| formula | symmetry | system | functional | remark | ionization energy [eV] |
|---|---|---|---|---|---|
| AgCd2GaS4 | I-42m | (101) surface, from the bulk band edges | ML-HSE | - | 6.48 |
| cesium lead oxide Cs<sub>2</sub>PbO<sub>3</sub> | Cmcm | (112) slab, from the bulk band edges | ML-HSE | - | 4.95 |
| AgGa<sub>4</sub>P<sub>3</sub>Se<sub>2</sub> | P-4m2 | (001) slab, from the bulk band edges | ML-r2SCAN+rVV10 | - | 4.55 |
| delafossite SmCuO<sub>2</sub> | - | (01-18) slab, from the bulk band edges | ML-r²SCAN | 4f levels left out | 4.52 |
| Li6Mg3CrGe2O12 | P1 | (111) surface, from the bulk band edges | ML-HSE | - | 5.74 |
| CsMn<sub>2</sub>V<sub>2</sub>O<sub>7</sub>Br | Pma2 | (010) slab, from the bulk band edges | ML-HSE | - | 6.38 |
| cesium lead telluride Cs<sub>2</sub>PbTe<sub>2</sub> | P-1 | (001) slab, from the bulk band edges | ML-HSE | - | 3.77 |
| SiHKN<sub>2</sub> | P2<sub>1</sub>2<sub>1</sub>2<sub>1</sub> | (010) slab, from the bulk band edges | ML-r2SCAN+rVV10 | - | 3.25 |
| lanthanum hafnate | Fd-3m | (100) slab, from the bulk band edges | ML-r²SCAN | - | 4.82 |
| Hf3Ni3Bi4 | I-43d | (100) surface, from the bulk band edges | ML-HSE | - | 4.45 |
| BaIrO4 | P-1 | (1-10) surface, from the bulk band edges | ML-HSE | - | 6.12 |
| Sb<sub>5</sub>O<sub>8</sub> | C2/m | (110) slab, from the bulk band edges | ML-r2SCAN+U | - | 5.26 |
| Cs3BS3 | P21/c | (001) surface, from the bulk band edges | ML-r2SCAN+rVV10 | - | 3.43 |
| Mn2P2O7 | C2/m | (11-1) surface, from the bulk band edges | ML-HSE | - | 7.82 |
| cesium molybdenum selenide Cs<sub>2</sub>MoSe<sub>4</sub> | Pnma | (001) slab, from the bulk band edges | ML-r2SCAN+rVV10 | - | 4.79 |
| calcium bismuth fluoride CaBi<sub>2</sub>F<sub>8</sub> | C2/m | (100) slab, from the bulk band edges | ML-r²SCAN | - | 7.79 |
| tin tantalum oxide SnTa<sub>2</sub>O<sub>6</sub> | P2<sub>1</sub> | (101) slab, from the bulk band edges | ML-r²SCAN | - | 6.34 |
| erbium aluminum sulfide Er<sub>3</sub>AlS<sub>6</sub> | Pnnm | (010) slab, from the bulk band edges | ML-r²SCAN | 4f levels left out | 6.27 |
| nickel platinum oxide NiPtO<sub>3</sub> | P2<sub>1</sub>/c | (111) slab, from the bulk band edges | ML-r²SCAN | - | 6.60 |
| chalcopyrite zinc germanium nitride | - | (101) slab, from the bulk band edges | ML-r²SCAN | - | 6.20 |
| scandium titanium vanadium nitride Sc<sub>2</sub>TiVN<sub>5</sub> | Cmc2<sub>1</sub> | (100) slab, from the bulk band edges | ML-HSE | - | 4.82 |
| aluminum titanium oxide Al<sub>4</sub>TiO<sub>8</sub> | C2/m | (11-1) slab, from the bulk band edges | ML-r²SCAN | - | 8.76 |
| aluminum oxychloride | Pmmn | (001) slab, from the bulk band edges | ML-HSE | - | 8.86 |
| AgSeCN | P6<sub>3</sub>mc | (11-20) slab, from the bulk band edges | ML-r²SCAN | - | 5.55 |
| Sc<sub>4</sub>N<sub>2</sub>S<sub>3</sub> | Pnnm | (010) slab, from the bulk band edges | ML-r²SCAN | - | 5.57 |
| barium strontium niobium oxide Ba<sub>3</sub>SrNb<sub>2</sub>O<sub>9</sub> | P-3m1 | (0001) slab, from the bulk band edges | ML-r²SCAN | - | 2.74 |
| neodymium titanium oxide NdTiO<sub>4</sub> | P-1 | (01-1) slab, from the bulk band edges | ML-r²SCAN | 4f levels left out | 6.62 |
| hafnium pyrophosphate | Pnnm | (010) slab, from the bulk band edges | ML-r²SCAN | - | 9.93 |
| ordered Ga<sub>0.5</sub>Al<sub>0.5</sub>Cl<sub>3</sub> | R-3 | (0001) slab, from the bulk band edges | ML-HSE | - | 9.21 |
| Cd2As2O7 | C2/c | (010) surface, from the bulk band edges | ML-r²SCAN | - | 7.39 |
| MgZn3Ti4O12 | R3 | (40-41) surface, from the bulk band edges | ML-HSE | - | 8.14 |
| Sr<sub>2</sub>TaBe<sub>6</sub>SiO<sub>12</sub> | P2<sub>1</sub> | (10-3) slab, from the bulk band edges | ML-HSE | - | 3.56 |